Machine-learning estimates, not calculations

body-centered cubic Ta(100) on top of cubic Ca(111) | estimated r2SCAN+rVV10 | work of separation W_sep 1.9 J m-2
trigonal MgBr2(0001) on top of rhombohedral NaScO2(10-14) | estimated r2SCAN+rVV10 | work of separation W_sep 0.2 J m-2